Surrogate-model predictions for materials that may not exist

| Compound | Symmetry | Case | Theory | Remark | Result |
|---|---|---|---|---|---|
| rubidium closo-dodecaborate (Rb<sub>2</sub>B<sub>12</sub>H<sub>12</sub>) | Fm-3 | - | ML-r2SCAN | - | bulk modulus B 11.7 GPa |
| Al<sub>5</sub>O<sub>6</sub>As | C2/m | - | ML-HSE06 | - | predicted band gap E<sub>g</sub> 3.04 eV |
| amorphous Ag49Hf27Si13W11 oxide | - | - | ML-r2SCAN+rVV10 | a learned potential made the glass | mass density 7.62 g/cm^3 |
| Sc4Te5O | C2/m | (11-2) surface | ML-r2SCAN+rVV10 | - | surface energy γ 0.41 J/m² |